These calculated values have been blurred a little, so none is exact.

With approximate HSE06 hybrid DFT, the ΔEm for 3D migration for vanadium migration by the interstitial mechanism in LiTaO3 (R3c, rhombohedral, charge +2, unpaired electrons: 3) is about 2.70 eV.
According to approximate HSE06 hybrid DFT, the ΔEm for 3D migration for Be migration by the vacancy mechanism in AlAs (F-43m, zinc-blende, on Al's site, paired with a vacancy of Al, charge -4) (remark: The guest and the vacancy have formal charges of one sign, so they may repel, and be kept together only by the definition) equals 1.7 eV.
For the GaAs/Ge(001) heterojunction with O incorporated interstitially at the interface (1.55×10¹⁴ cm⁻²) (remark: a nearly equal site gives another shift), the approximate r2SCAN meta-GGA interface segregation energy with respect to a bulk-like site in GaAs is -0.6 eV.
We consider a nitrogen atom occupying a sulfur lattice site paired with a sulfur vacancy in 2H-MoS2 (#194), for which the approximate r2SCAN meta-GGA lowest energy found at a separation of 4.77 Å relative to the nearest-neighbor pair (charge state -1) is about 0.8 eV.
Density functional theory with approximate HSE06 hybrid DFT puts the pair binding energy (positive if bound) for neutral defects for a tin atom occupying an indium lattice site paired with an arsenic vacancy in CuAu-I ordered In0.5Ga0.5As (ordered alloy) at 0.22 eV.
The highest transition-state energy among solute hops obtained with approximate r2SCAN meta-GGA for vacancy-assisted diffusion of substitutional gallium on titanium sites in hcp Ti (#194) is 1.04 eV.
When HfO2 with a crystalline Ti3ZrC4 metal gate, with 4.5 O/nm² at the interface (remark: a learned potential made the glass) is treated with approximate r2SCAN meta-GGA, the unrelaxed W_sep is 3.4 J m⁻².
Next is Pt on BP(110) (remark: this method failed a lab check: a barrier's change between two contacts on one III–V crystal; this method failed a lab check: a barrier's change between two nitrides or other such compounds on Si or Ge), where approximate r²SCAN with HSE06 band edges puts the n-type SBH at 0.8 eV.
If approximate HSE06 hybrid DFT is used for interstitial F next to interstitial F in InGaZnO4 (P2/m, an ordered alloy), the resulting (0/−2) transition level above the valence band is about 2.12 eV.
Checked the approximate HSE06 hybrid DFT conduction-band offset (GaAs minus Ge) for the interface between the GaAs film and the Ge(001) substrate and got -0.27 eV.
Modelling Zn on Al's site next to interstitial Cu in α-Al2O3 (R-3c) (remark: Zn_Al–Cu_i can rearrange into a lower defect) with approximate HSE06 hybrid DFT, one finds that the pair binding energy (positive if bound) for neutral defects is 7.73 eV.
When a boron atom occupying an aluminum lattice site paired with a calcium atom occupying an aluminum lattice site in AlN is treated with approximate PBE0, the pair binding energy (positive if bound) for (B_Al–Ca_Al)[0] formed from B_Al[0] + Ca_Al[0] is about 1.2 eV.
Next is an aluminum atom occupying a zinc lattice site paired with a zinc vacancy in InGaZnO4 (#10, ordered alloy) (remark: the host may rearrange around Al_Zn–v_Zn(+2); a lower state of Al_Zn–v_Zn(+2) may be missing), where approximate r2SCAN meta-GGA puts the metastable (+2/+1) double donor level above the valence band at about 0.19 eV.
This section concerns P4mm BaTiO3 (100) grown on R-3m MgAl2Se4 (0001), whose valence-band offset (BaTiO3 minus MgAl2Se4) in approximate r²SCAN+rVV10 with HSE06 band edges is -1.5 eV.
For the Na interstitial at the interface between the Ge layer and the underlying Si0.25Ge0.75(001) (0.79×10¹⁴ cm⁻²) (remark: the alloy is an ordered stand-in), the interface segregation energy with respect to a bulk-like site in Si0.25Ge0.75 at the approximate r2SCAN meta-GGA level of theory is about 0.0 eV.
For a system consisting of a fluorine atom occupying an oxygen lattice site paired with a phosphorus atom occupying a silicon lattice site in sinoite (Si2N2O) (remark: some electrons of F_O–P_Si(-4) may be the host's own; F_O–P_Si(-4) may not be converged), the approximate HSE06 hybrid DFT metastable (−3/−4) transition level below the conduction band is 0.2 eV.
Approximate r²SCAN+rVV10 predicts the separation work for W(110) on KTaO3(110) (cubic perovskite structure) (remark: this method failed a lab check: a work of adhesion's change between two substrates) to be about 1.92 J m⁻².
